Formula  Space group  Method  Highest zone-center longitudinal optical phonon frequency [1/cm]
KAgThS3  Cmcm  ML-r2SCAN+rVV10  315
rubidium lithium magnesium hydride Rb₁₄LiMg₈H₃₁  P2₁2₁2₁, #19  ML-r2SCAN  1338